Properties predicted by machine learning for possibly hypothetical materials (not first-principles results).

- VRh2Mn [#166], (0001) facet: ML-r²SCAN ΔE_NH3* (r2SCAN) -0.89 eV